# Surrogate-model predictions for known or invented materials (not first-principles results)

compound & symmetry & theory & vibrational free energy (1000 K) [meV/atom] \\
\hline
In$_{3}$Ga$_{3}$Si$_{2}$P$_{11}$ & Pnma, orthorhombic & ML-r²SCAN & -313 \\
Zr$_{5}$CuSn$_{3}$ & P6$_{3}$/mcm, hexagonal & ML-r²SCAN & -430 \\
MnSbVO$_{6}$ & Cm, monoclinic & ML-r2SCAN+U & -192 \\
BaAs$_{6}$N$_{8}$ & Imm2, orthorhombic & ML-r²SCAN & -223 \\
KSrBO$_{3}$ & P2$_{1}$/c, monoclinic & ML-r²SCAN & -229 \\
Ba$_{4}$PtPd$_{2}$O$_{10}$ & Cmce, orthorhombic & ML-r²SCAN & -279 \\
LaGaCu2 & P6/mmm & ML-r2SCAN+rVV10 & -466 \\
TbDy$_{2}$Bi$_{6}$I$_{3}$O$_{12}$ & P4/mmm, tetragonal & ML-r²SCAN & -344 \\